However they are worded, all statements below give machine-learned estimates of the named method's results, not calculations or measurements. Some random noise has been added.

For interstitial H held at the vacancy-dopant cluster B4V in diamond-cubic germanium (remark: all defects neutral), we find the ML-estimated HSE06 incremental interstitial binding energy to be 2.9 eV.
This section concerns the Mn-N pair (Mn_Ge–N_i) in rutile germanium oxide, whose binding energy for neutral defects (energy released on pairing) in ML-estimated HSE06 is 1.7 eV.
When a vacancy–Cr defect pair (V$_\text{O}$–Cr$_\text{N}$) in sinoite (Si$_2$N$_2$O) is treated with ML-estimated HSE06, the binding energy E$_b$ (positive if bound) for neutral pair from neutral constituents is 2.4 eV.
Method: ML-estimated HSE06; property: Eb for neutral pair from neutral constituents (energy released on pairing); structure: a Cu–Ti defect pair (Cu_i–Ti_i) in 2H-WS2 (P6_3/mmc); value: 0.59 eV.
The interface segregation energy for substitutional P at the buried interface of Rh2Si-covered Si (110) (remark: an idealized interface), according to ML-estimated r2SCAN, is about -0.7 eV.
